All results below come from a machine-learned surrogate that estimates what the named method would give; none is a calculation or measurement. Some random noise has been added.

The estimated r2SCAN result for the interfacial dopant segregation energy of a single Mg atom replacing Si located at the Si(110)/TiAl boundary (remark: an idealized interface) is -2.9 eV.
The estimated r2SCAN number for the interfacial segregation energy of In on a host lattice site in the interfacial region of W (bcc)/Si(111) (remark: an idealized interface) is about -0.92 eV.
For the interfacial segregation energy (energy at the preferred interface site, taking the semiconductor interior as zero) for an extra H atom between lattice sites at the Er5Si3/Si(100) interface (remark: an idealized interface), the estimated r2SCAN value is -1.9 eV.
Using estimated r2SCAN, we find that the segregation energy per dopant atom for PdCu3 (relaxed from COD 5910109) on Si(111) with one Ga atom in place of a host Si atom at the interface (remark: an idealized interface) is -1.1 eV.
[estimated r2SCAN] The segregation energy (final minus initial energy as the dopant leaves the semiconductor interior for the best interface site) for Bi substituting for Si at an interface site in the PdSi (MnP type)/SiGe(110) stack (remark: an idealized interface) is -1.6 eV.
Estimated r2SCAN predicts the bulk-to-interface transfer energy (dopant energy at the best interface site minus that in the semiconductor) for the Hf3Si2/Si(100) interface with interstitial Zn (remark: an idealized interface) to be -1.6 eV.
In this work, the bulk-to-interface segregation energy for one Zr atom in an interstitial position at the interface of Si(111) with an overlayer of Pd5In3 (remark: an idealized interface) at the estimated r2SCAN level is about -2.3 eV.
Estimated segregation energy (minimum dopant energy over interface sites minus its energy within the semiconductor) for the Ru interstitial at the interface of Zr6FeAl2 on Si(100) (remark: an idealized interface) (estimated r2SCAN): -2.6 eV.
Estimated r2SCAN | one Au atom in an interstitial position in the interfacial region of ScAg/Si(110) (remark: an idealized interface) | segregation energy (energy change on moving the dopant from inside the semiconductor to its most stable interface site) | about -2.6 eV
For Zn on the Si sublattice at the interface of SiGe(100) with an overlayer of ZrGe (remark: an idealized interface), the dopant segregation energy (positive if the dopant prefers the semiconductor interior to every interface site) at the estimated r2SCAN level of theory is -1.4 eV.
With the estimated r2SCAN functional, the best-site segregation energy for Sc (hcp) on Ge(110) with an extra Fe atom between lattice sites at the interface (remark: an idealized interface) works out to -2.99 eV.
Density functional theory with estimated r2SCAN puts the segregation energy per dopant atom for Li on Si(111) with Ge at a site normally held by Si at the interface (remark: an idealized interface) at about 0.03 eV.
